Neural-network predictions for possibly hypothetical materials

Rb3LiAl4Te8 [C2/m, monoclinic]
functional: ML-DFT-HSE06
predicted band gap: 2.63 eV

Rh6Al [I-43d, cubic]
functional: ML-DFT-r2SCAN
predicted band gap: 0.00 eV

Hg2MgS3 [Cmc21, orthorhombic], (100)-oriented surface
functional: ML-r²SCAN+rVV10
ionization potential: 6.30 eV

InAs/CdS, coherently strained to (001)-oriented Al0.3125Ga0.6875Sb
functional: ML-HSE06 with spin–orbit coupling
remark: this method failed a lab check
electron barrier from the first layer into the second: 0.41 eV